Estimated by a model fitted to DFT

estimated r2SCAN+rVV10 gives Os(0001) on Ta3N5(011) (pseudobrookite structure) (remark: this method failed its lab check) a work of separation of 2.03 J/m².

estimated r2SCAN+rVV10 predicts that Fm-3m NbN (100) grown on R-3m NaYS2 (10-11) (remark: this method failed a lab check: work of separation) has a work of separation of 0.61 J/m².

estimated r2SCAN+rVV10 gives P63/mmc Li3P (10-10) grown on Fm-3m BaF2 (111) a work of separation of 0.77 J/m².

estimated r2SCAN+rVV10 predicts that Pm-3m HoTl (111) grown on P63mc GaN (10-10) (remark: this method failed a lab check: work of separation) has a work of separation of 2.23 J/m².

estimated r2SCAN+rVV10 gives Fm-3m Co(111) on I-42d CuGaS2(101) (remark: this method failed a lab check: work of separation) a work of separation of 1.96 J/m².

estimated r2SCAN+rVV10 predicts that F-43m NiMnSb (100) grown on I4/mmm NbGa3 (001) has a work of separation of 2.9 J/m².

estimated r2SCAN+rVV10 gives P63/mmc Hf (0001) grown on Amm2 BaTiO3 (100) (remark: this method failed a lab check: work of separation) a work of separation of 3.06 J/m².

estimated r2SCAN+rVV10 gives I4/mmm MoSi2 (001) grown on I-42m Cu2HgSiTe4 (001) (remark: this method failed a lab check: work of separation) a work of separation of 1.16 J/m².

estimated r2SCAN+rVV10 gives P63/mmc V2GaC(0001) on R-3c Al2O3(01-12) (remark: this method failed a lab check: work of separation) a work of separation of 2.36 J/m².

estimated r2SCAN+rVV10 gives F-43m SiGe (110) grown on Fm-3m K2Te (110) a work of separation of 0.66 J/m².

estimated r2SCAN+rVV10 gives R-3c TeO3 (0001) grown on R-3m RbNdS2 (0001) a work of separation of 0.8 J/m².

estimated r2SCAN+rVV10 predicts that R-3m MoB2(10-14) on R32 Ni3S2(21-31) has a work of separation of 2.02 J/m².

estimated r2SCAN+rVV10 predicts that Pm-3m CuAu3(110) on P63/mmc VP(10-10) has a work of separation of 2.13 J/m².

estimated r2SCAN+rVV10 gives I4/mmm Ba2PbO4 (110) grown on R-3m LiCoO2 (0001) a work of separation of 1.16 J/m².

estimated r2SCAN+rVV10 predicts that Pm-3m TiRu (100) grown on P6/mmm CoSn (10-10) has a work of separation of 3.82 J/m².

estimated r2SCAN+rVV10 gives R-3m PdCoO2 (01-15) grown on Pm-3m NdHg (111) a work of separation of 3.41 J/m².

estimated r2SCAN+rVV10 gives Pnma Cr3C(011) on P-3m1 La2O2S(01-11) (remark: this method failed a lab check: work of separation) a work of separation of 1.77 J/m².

estimated r2SCAN+rVV10 predicts that Fm-3m LuS (100) grown on R-3m NaErS2 (10-14) (remark: this method failed a lab check: work of separation) has a work of separation of 0.91 J/m².

estimated r2SCAN+rVV10 predicts that Cmc21 Sr2Nb2O7 (010) grown on P21/c Pb2O3 (100) has a work of separation of 0.97 J/m².

estimated r2SCAN+rVV10 predicts that P42/mnm TaO2 (100) grown on Fm-3m Co2MnAl (100) has a work of separation of 2.35 J/m².

estimated r2SCAN+rVV10 gives P42/mnm IrO2 (100) grown on Cmcm Sr2Ta2O7 (010) (remark: this method failed a lab check: work of separation) a work of separation of 0.89 J/m².

estimated r2SCAN+rVV10 predicts that P6/mmm TaB2 (10-11) grown on F-43m HfPdSn (100) (remark: this method failed a lab check: work of separation) has a work of separation of 2.72 J/m².

estimated r2SCAN+rVV10 predicts that In(101) on W2B(101) (CuAl2 structure) (remark: this method has passed no lab check, and failed one on pairs that react) has a work of separation of 2.84 J/m².

estimated r2SCAN+rVV10 gives P-6m2 WC (10-10) grown on P63/mmc NbSe2 (0001) a work of separation of 0.71 J/m².